# Neural-network predictions for known or invented materials

Cu2ZnO4 (I41/a), (121) surface / ML-r2SCAN meta-GGA / E_vac − E_VBM: 6.38 eV